Machine-learning estimates (not first-principles results)

Within ML-r2SCAN+rVV10 with HSE06 band edges, the Pnma LaYO3 (100)/R-3c AlF3 (01-12) heterointerface, coincidence cell 3 is found to have a VBO (LaYO3 − AlF3) of 3.80 eV.
Within ML-r2SCAN+rVV10 with HSE06 band edges, the Fm-3m SrO (100)/Pm-3m KMnF3 (111) heterointerface, coincidence cell 2 is found to have a VBO (SrO − KMnF3) of 0.45 eV.
Within ML-r2SCAN+rVV10 with HSE06 band edges, the P4/nmm SrHBr (001)/Fd-3m Si (110) heterointerface, coincidence cell 4 is found to have a VBO (SrHBr − Si) of -1.69 eV.
Within ML-r2SCAN+rVV10 with HSE06 band edges, the P213 RuSi (110)/R-3m YOF (01-12) heterointerface is found to have a VBO (RuSi − YOF) of 3.77 eV.
the R-3m CsICl2 (01-12)/R-3m Sr3V2O8 (01-12) heterointerface, coincidence cell 2 was studied in ML-r2SCAN+rVV10 with HSE06 band edges, where its VBO (CsICl2 − Sr3V2O8) equals 0.67 eV.
Within ML-r2SCAN+rVV10 with HSE06 band edges, P21/m HfSe3(001) on I-43d Bi4Ge3O12(100) is found to have a VBO (HfSe3 − Bi4Ge3O12) of 2.11 eV.
I4/mmm Nd2O2Te(103) on Fd-3m Ge(111), fit 2 was studied in ML-r2SCAN+rVV10 with HSE06 band edges (remark: 4f levels left out), where its VBO (Nd2O2Te − Ge) equals -1.13 eV.
the Pnma CaTiO3 (001)/F-43m BeSe (110) heterointerface was studied in ML-r2SCAN+rVV10 with HSE06 band edges, where its VBO (CaTiO3 − BeSe) equals -3.17 eV.
Within ML-r2SCAN+rVV10 with HSE06 band edges, the Pn-3m Cu2O (111)/P63mc BeO (0001)A heterointerface, coincidence cell 2 is found to have a VBO (Cu2O − BeO) of 3.28 eV.
the I41/amd TiO2 (101)/R3m InSe (0001) heterointerface was studied in ML-r2SCAN+rVV10 with HSE06 band edges, where its VBO (TiO2 − InSe) equals -2.79 eV.
Within ML-r2SCAN+rVV10 with HSE06 band edges, the Fdd2 Sr3P4 (100)/Fm-3m Ba2MgWO6 (100) heterointerface is found to have a VBO (Sr3P4 − Ba2MgWO6) of 3.26 eV.
Pnma MoO3(100) on Immm Rb2PtS2(001) was studied in ML-r2SCAN+rVV10 with HSE06 band edges, where its VBO (MoO3 − Rb2PtS2) equals -2.39 eV.
the I-4 Cu2ZnGeTe4 (001)/P63/m Si3N4 (10-10) heterointerface was studied in ML-r2SCAN+rVV10 with HSE06 band edges, where its VBO (Cu2ZnGeTe4 − Si3N4) equals 1.76 eV.
Within ML-r2SCAN+rVV10 with HSE06 band edges, the C2/m HgCdO2 (11-1)/Fm-3m RbI (100) heterointerface is found to have a VBO (HgCdO2 − RbI) of 0.34 eV.
Within ML-r2SCAN+rVV10 with HSE06 band edges, the Pbcm TlF (100)/R-3m KErTe2 (0001) heterointerface (remark: 4f levels left out) is found to have a VBO (TlF − KErTe2) of -3.07 eV.
I-42d CuAlTe2(110) on Pmn21 Te2SO7(010), fit 3 was studied in ML-r2SCAN+rVV10 with HSE06 band edges, where its VBO (CuAlTe2 − Te2SO7) equals 4.10 eV.